{"formula": "amorphous La0.7Si0.18Mg0.12OxNy (N/(N+O) = 0.22)", "xc": "ML-r2SCAN with HSE06's shift", "remark": "a learned potential made the glass; this method failed a lab check", "refractive index n at λ = 633 nm": 2.126}
{"formula": "Nb3Mg", "sg": "Immm, no. 71", "xc": "ML-DFT-r2SCAN", "ε2^inter(2 eV)": 23.3}
{"formula": "MoHfC2", "sg": "R-3m, no. 166", "case": "neutral vacancy on the C sublattice", "xc": "ML-DFT-r2SCAN", "vacancy-induced Δμ_tot [μ_B]": 0.004}
{"formula": "Li2MgSnTe4", "sg": "I-4", "case": "neutral Mg vacancy", "xc": "ML-r2SCAN+rVV10", "vacancy-induced Δμ_tot [μ_B]": 0.007}
{"formula": "amorphous In78Zn13Si9 oxide", "xc": "ML-r2SCAN+rVV10", "remark": "a learned potential made the glass", "average nearest-neighbor bond length [Å]": 2.105}
{"formula": "Hf2LaN3", "sg": "P-3m1, no. 164", "xc": "ML-DFT-PBEsol", "electronic DOS g(EF) [per eV per atom]": 0.248}
{"formula": "Al2AgCa8", "sg": "Immm, no. 71", "xc": "ML-DFT-r2SCAN", "inverse volume compressibility [GPa]": 26}
{"formula": "Ca2NiPdF12", "sg": "P-1", "xc": "ML-r2SCAN+U", "logarithmic volume derivative of the magnetic moment": 0.06}
{"formula": "ScTa4N4", "sg": "Cm", "xc": "ML-DFT-r2SCAN", "remark": "probably metallic, and in good metals electrons carry most of the heat", "theoretical minimum κL [W m⁻¹ K⁻¹]": 1.48}
{"formula": "Zn10Rh2Y", "sg": "Fmmm, no. 69", "xc": "ML-DFT-r2SCAN", "estimated Eg (with SOC) [eV]": 0.00}
{"formula": "GaInTe3", "sg": "Cmc21", "xc": "ML-r2SCAN and r2SCAN+rVV10", "birefringence δ": 0.445}
{"formula": "Ag4Mn2Te3S3", "sg": "Imm2, no. 44", "xc": "ML-DFT-r2SCAN", "largest atom-resolved magnetic moment [μ_B]": 3.69}
{"formula": "tetragonal CuAu(001) on tetragonal Ba2CaWO6(112)", "xc": "ML-r2SCAN+rVV10", "interfacial dipole energy [eV]": 1.23}
{"formula": "Sr4Ra4As4OF2", "sg": "Cc, no. 9", "xc": "ML-r2SCAN + spin-orbit coupling", "SOC-induced valence-band spin splitting [meV]": 0.43}
{"formula": "U3CaRb4O12", "sg": "Im-3m, no. 229", "xc": "ML-DFT-HSE06", "estimated minimum direct band gap [eV]": 3.87}
{"formula": "SrTlKO3", "sg": "Cmcm, no. 63", "xc": "ML-DD-r2SCANH with spin-orbit coupling", "smallest vertical gap relative to the band gap Eg, both from DD-r2SCANH [eV]": 0.084}